Estimates for ideal, clean interfaces

At the estimated r2SCAN+rVV10 level, P4₂/mnm TaO₂(100) on top of Pnma SrCaSn(001) (remark: this method failed a lab check: work of separation) shows an ideal work of separation of 1.06 J/m2. According to estimated r2SCAN+rVV10, Pnma SrRuO₃(100) on top of Pm3̄m ScF₃(110) (remark: this method failed a lab check: work of separation) has an ideal work of separation of 2.06 J/m2.